BaW3ReC5 (P4mm), (101) surface by ML-r²SCAN+rVV10 -> surface energy per unit area 2.10 J/m^2
(10-12)-oriented K3Bi2I6F3 surface (P-3m1) by ML-r²SCAN+rVV10 -> surface energy per unit area 0.19 J/m^2